Q: What does ML-r²SCAN give for the (1 5 0) surface plane of In3Ga4C8N15 in Cmcm, No. 63?
A: The ionisation energy is 5.64 eV.

Task: estimate the ML-r2SCAN+rVV10 with HSE06 band edges result for a Pt (111)/orthorhombic perovskite-type LaInO3 (100) stack.
Answer: n-type barrier height 2.15 eV

Task: estimate the ML-HSE06+SOC result for the Ge/Si1−xGex (x = 0.875) heterojunction, strained to GaAs (110) (remark: this method failed a lab check).
Answer: VBO (first layer − the second layer) 0.08 eV

Task: estimate the ML-r2SCAN+rVV10 result for glassy silicon germanium oxynitride (Si0.78Ge0.22O0.412N1.059) (remark: a learned potential made the glass).
Answer: energy of formation -1.32 eV/atom